# Surrogate-model predictions for possibly hypothetical materials (not calculations)

compound  method  remark  barrier height ΦBn [eV]
ML lead iodide/silver (100) interface  ML-r2SCAN+rVV10 with HSE06 band edges  this method failed a lab check  -0.25